Estimates, from a fitted model

For each compound: ML-estimated band gap energy [eV]; ML-estimated Debye characteristic temperature [K]; ML-estimated formation enthalpy per atom [eV atom⁻¹]; ML-estimated bulk modulus B [GPa]
LiSi2As0.03N2.97 6.02, 950, -1.31, 170
Ge0.11Sn0.89S 1.21, 223, -0.48, 33
Ag4Ge2HfSe10Sr2 1.53, 186, -0.86, 43
Ho2ZrS5 (Pnma) 1.68, 319, -2.13, 90
Ba1.7464Sr0.0176H2.529I 3.09, 203, -1.10, 26
Cu3GdO3 2.33, 286, -1.72, 100
Ge3Ir2Se3 0.74, 315, -0.55, 130
Zn0.6S0.7Ga0.3P0.4 2.35, 344, -0.79, 70
ReHC4S4 2.31, 180, 0.15, 11
K2TeSe4 1.65, 169, -0.67, 17
CdBa2H4Cl2O4 4.75, 247, -1.91, 37
orthorhombic PdK2Se2 (#71) 1.43, 201, -1.01, 32
SrGe2Cl2O2 3.55, 245, -1.92, 30
CdH2Se0.95P0.05O5 4.44, 301, -1.11, 47
Y0.8Bi1.2V2O7 (Fd-3m) 1.14, 444, -2.50, 140
Zn10Rb6O13 3.36, 326, -1.69, 73
orthorhombic Co4P2S6O21 (#43) 3.81, 388, -1.54, 46
RhCs2Se8 1.30, 149, -0.61, 18
Ba3F3BiS3 1.92, 239, -2.67, 47
DySbTe2S6 1.42, 205, -0.64, 32
Lu0.8Er0.2VO4 3.68, 408, -3.14, 140
Al0.15Ga0.85PO4 7.02, 419, -2.55, 40
AlAgSiS4 3.63, 292, -0.90, 44
Ba2Sb2O7 3.83, 439, -2.40, 130